{"formula": "V2O5 (vanadium oxide)", "sg": "No. 62", "case": "Cl_O defect", "xc": "ML-DD-RSH-CAM", "remark": "further charges may be stable", "transition level above valence band (+1/0) [eV]": 2.51}
{"formula": "RhIr–Al2O3 interface", "xc": "ML-r²SCAN", "remark": "a learned potential made the glass; this method failed a lab check", "effective work function [eV]": 4.87}
{"formula": "Ge6Te50Se5S9", "sg": "No. 164", "xc": "ML-r2SCAN+rVV10", "energy of formation [eV per atom]": -0.01}
{"formula": "a-SiO2/(Tb,La)Ox/a-HfO2 (Tb:La = 50:50 in the interlayer)", "xc": "ML-r²SCAN", "remark": "a learned potential made the glass; this method failed a lab check; the HfO2 is largely crystalline", "threshold shift [V]": -0.540}